| Crystal | Functional | Remark | Estimated Tauc gap energy ET [eV] |
|---|---|---|---|
| amorphous Sb₃₅Se₃₆S₂₉ | ML-r2SCAN with HSE06's shift | a learned potential made the glass; this method failed a lab check | 1.42 |
| amorphous C89La11 oxynitride with 14% N | ML-r2SCAN with HSE06's shift | a learned potential made the glass; this method failed a lab check | 4.46 |
| amorphous W₂₄In₃₂Sb₄₄ | ML-r2SCAN with HSE06's shift | a learned potential made the glass; this method failed a lab check | 1.09 |
| amorphous 86SiO₂-14CaO (mol%) | ML-r2SCAN with HSE06's shift | a learned potential made the glass; this method failed a lab check | 7.01 |
| amorphous 94.2MgO-5.8Ta₂O₅ (mol%) | ML-r2SCAN with HSE06's shift | a learned potential made the glass; this method failed a lab check | 4.79 |
| amorphous 71HfO₂-29Y₂O₃ (mol%) | ML-r2SCAN with HSE06's shift | a learned potential made the glass; this method failed a lab check | 5.50 |
| amorphous Mg64P21Ta15 oxide | ML-r2SCAN with HSE06's shift | a learned potential made the glass; this method failed a lab check | 5.45 |
| amorphous Zr₀.₈₉Hf₀.₁₁O₀.₄₉₄N₁.₀₀₄ | ML-r2SCAN with HSE06's shift | a learned potential made the glass; this method failed a lab check | 2.76 |
| amorphous B64Ti36 oxynitride with 24% N | ML-r2SCAN with HSE06's shift | a learned potential made the glass; this method failed a lab check | 3.62 |
| amorphous 74TiO₂-18BaO-8HfO₂ (mol%) | ML-r2SCAN with HSE06's shift | a learned potential made the glass; this method failed a lab check | 4.23 |
| amorphous Al33Si30Ta22Mg15 oxynitride with 47% N | ML-r2SCAN with HSE06's shift | a learned potential made the glass; this method failed a lab check | 3.88 |
| amorphous 60.1TiO₂-23.8Ga₂O₃-16.1Ta₂O₅ (mol%) | ML-r2SCAN with HSE06's shift | a learned potential made the glass; this method failed a lab check | 4.30 |
| amorphous Sb31Si48Te21 | ML-r2SCAN with HSE06's shift | a learned potential made the glass; this method failed a lab check | 0.57 |
| amorphous 35.7La₂O₃-19.4Al₂O₃-34.1ZrO₂-10.9GeO₂ (mol%) | ML-r2SCAN with HSE06's shift | a learned potential made the glass; this method failed a lab check | 5.43 |
| amorphous Al₀.₄₆Ba₀.₃₉Si₀.₁₅O₁.₁₀₉N₀.₁₈₁ | ML-r2SCAN with HSE06's shift | a learned potential made the glass; this method failed a lab check | 4.38 |
| amorphous Ge₁₄Sb₇S₄₀Te₃₉ | ML-r2SCAN with HSE06's shift | a learned potential made the glass; this method failed a lab check | 0.95 |